Estimated by a model fitted to DFT

[ML-estimated r2SCAN+rVV10] rhombohedral Ga2O3(0001)/tetragonal ZrO2(001) interface: separation work = 1.17 J m⁻²
[ML-estimated r2SCAN+rVV10] hexagonal Pt2Ge(10-10)/cubic Ir(100) interface: separation work = 4.31 J m⁻²
[ML-estimated r2SCAN+rVV10] tetragonal CuAl2(211)/L12 VIr3(100) interface: separation work = 5.17 J m⁻²
[ML-estimated r2SCAN+rVV10] cubic V3Ge(100)/cubic SrS(100) interface (remark: this method failed a lab check: work of separation): separation work = 1.01 J m⁻²
[ML-estimated r2SCAN+rVV10] cubic AuZn(110)/orthorhombic CaSO4(100) interface (remark: this method failed a lab check: work of separation): separation work = 0.42 J m⁻²
[ML-estimated r2SCAN+rVV10] Fdd2 Y3Ge5(011) on Pnnm RuSb2(010) (remark: this method failed a lab check: work of separation): separation work = 1.55 J m⁻²
[ML-estimated r2SCAN+rVV10] Pt(111) on K-ended KMgF3(001) (cubic perovskite structure) (remark: this method failed a lab check: a work of adhesion's change between two substrates): ideal work of separation (W_sep) = 0.38 J m⁻²
[ML-estimated r2SCAN+rVV10] cubic Ir(110)/tetragonal Hf3Si2(100) interface: separation work = 6.02 J m⁻²
[ML-estimated r2SCAN+rVV10] CsCl-type NdCd(100)/trigonal HfTe2(0001) interface: separation work = 1.48 J m⁻²
[ML-estimated r2SCAN+rVV10] hexagonal NiSb(10-10)/perovskite GdGaO3(100) interface (remark: this method failed a lab check: work of separation): separation work = 0.77 J m⁻²
[ML-estimated r2SCAN+rVV10] antiperovskite Na3OCl(100)/tetragonal CdSnAs2(100) interface: separation work = 0.58 J m⁻²
[ML-estimated r2SCAN+rVV10] cubic Fe(110)/Heusler Co2MnGe(100) interface: separation work = 5.09 J m⁻²